Estimates, from a fitted model

# ML-estimated shear modulus [gigapascals]
K0.9Rb0.1Br is 7.5
KLiF3 is 13.1
Zn3Al2(SeO4)3 is 36.9
KBaF3 is 19.4
RbCuSeF7 is 10.8
AgH is 19.0
Pd2Sb2TiZn is 38.4
BaAgF3 (space group Pm-3m) is 18.1
Nb0.98V0.02S2 is 31.0
TaNbCr is 69
Ag2SiAs2 is 23.6
AlC2N is 184
TlFeS8W2 is 17.4
Fe0.8Zn0.2 (space group No. 194) is 61
Zr2AlC0.61O0.39 is 96
Ba0.42Ni4Sb9.4Sn2.6 is 41.3